At the ML-r2SCAN+rVV10 level, GeLaTe3 in P2_1/c, monoclinic shows an electron effective mass of 0.74 m_e.
According to ML-r2SCAN+rVV10, Ba24Br14O33W7Zn2 in C2, monoclinic has an electron effective mass of 3.0 m_e.
At the ML-r2SCAN+rVV10 level, In3AsSe3 in Pmn21 shows an electron effective mass of 0.115 m_e.
According to ML-r2SCAN, AsHgP in P3m1, trigonal has an electron effective mass of 0.195 m_e.
At the ML-r2SCAN level, Sn7P8PbO28 in P21/c shows an electron effective mass of 1.86 m_e.
At the ML-HSE06 with spin-orbit coupling where it matters, over all directions level, Ba4Sc2Nb2MoO15 in R3m shows an electron effective mass of 1.58 m_e.
According to ML-r2SCAN+rVV10, C8H8Cl2O4S in P-1, triclinic has an electron effective mass of 6.1 m_e.
According to ML-r2SCAN, Ba2BiSbO6 in Fm-3m has an electron effective mass of 0.35 m_e.
According to ML-HSE06 with spin-orbit coupling where it matters, over all directions, LiNb13O33 in C2/m, monoclinic (carriers: electrons) has an electron effective mass of 0.77 m_e.
At the ML-r2SCAN+U level, FMnO4S in P-1, triclinic shows an electron effective mass of 2.9 m_e.
At the ML-r2SCAN level, BrLa2NO in C2/m, monoclinic shows an electron effective mass of 1.39 m_e.
According to ML-r2SCAN+rVV10, LaPrBi6O12 in C2 has an electron effective mass of 0.70 m_e.